Estimated by a model fitted to DFT

When the ZrSi$_{2}$(010)/ZnAs(100) interface is calculated with estimated r²SCAN+rVV10 (remark: this method failed a lab check: work of separation), the work of separation is 2 J/m². We ran estimated r²SCAN+rVV10 on the Cs$_{2}$PbCl$_{6}$(111)/Rb$_{2}$O(111) interface and found that its work of separation is 0.8 J/m². When the PtF$_{4}$(110)/WS$_{2}$(0001) interface is calculated with estimated r²SCAN+rVV10, the work of separation is 0.3 J/m². We ran estimated r²SCAN+rVV10 on the PtCoO$_{2}$(0001)/SnO$_{2}$(101) interface (remark: this method failed a lab check: work of separation) and found that its work of separation is 4 J/m². We ran estimated r²SCAN+rVV10 on Fm-3m Rh(111) on Fm-3m Cs2PbCl6(111) (remark: this method failed a lab check: work of separation) and found that its work of separation is 1.6 J/m². When Pm-3m K3AuO(110) on Pnnm RuSb2(110) is calculated with estimated r²SCAN+rVV10, the work of separation is 0.9 J/m². When I4/mcm Zr2Si(001) on P213 RhSi(100) is calculated with estimated r²SCAN+rVV10, the work of separation is 4.1 J/m². When the FeGa$_{3}$(001)/PtAs$_{2}$(100) interface is calculated with estimated r²SCAN+rVV10, the work of separation is 2.2 J/m². We ran estimated r²SCAN+rVV10 on the Cr(111)/hexagonal BN(0001) interface (remark: this method failed a lab check: work of separation) and found that its work of separation is 0.1 J/m². We ran estimated r²SCAN+rVV10 on the Ge$_{2}$Sb$_{2}$Te$_{5}$(0001)/trigonal GeO$_{2}$(10$\bar{1}$0) interface and found that its work of separation is 0.6 J/m². When Ni(111) on LaGaO$_{3}$(100) is calculated with estimated r²SCAN+rVV10 (remark: this method failed a lab check: a work of adhesion's change between two substrates), the work of separation is 1.7 J/m². When the Ti(0001)/Ti$_{5}$Si$_{3}$(10$\bar{1}$0) interface is calculated with estimated r²SCAN+rVV10, the work of separation is 4.4 J/m².